Approximate values: calculated results with some random noise added.

When the AlxGa1−xP (x = 0.125)–gallium phosphide heterointerface on GaP(001) is treated with approximate HSE06 + SOC, the valence band lineup (Al0.125Ga0.875P measured from GaP) is about -0.27 eV.
In approximate r²SCAN+rVV10 with HSE06 band edges, the conduction band lineup (Ba2NF measured from Al2O3) associated with rhombohedral alumina(0001) with a Ba2NF(0001) overlayer is -2.1 eV.
Q: What is the approximate r2SCAN meta-GGA migration energy along [0 0 1] for beryllium hopping between interstitial positions in rutile TiO2 (P42/mnm, charge state +2)? A: 0.57 eV.
For the Ga(Si)-Ge(Si) complex in 4H-SiC (P63mc) (remark: Ga_Si–Ge_Si(+1) may not be converged; at or just beyond a band edge in HSE06), the approximate HSE06 hybrid DFT (+/0) thermodynamic transition level above the valence band edge is about -0.37 eV.
For B migration by the interstitial mechanism in SiC (P63mc, 4H, charge +3), we find the approximate r2SCAN meta-GGA 3D migration energy Em (upper bound) to be 2.88 eV.
Approximate HSE06 hybrid DFT predicts the metastable (4+/3+) thermodynamic transition level above the valence band edge for the Cl(O)-N(O) complex in α-Al2O3 (R-3c) (remark: Cl_O–N_O(+4) may not be converged; the host may rearrange around Cl_O–N_O(+4)) to be about 1.04 eV.
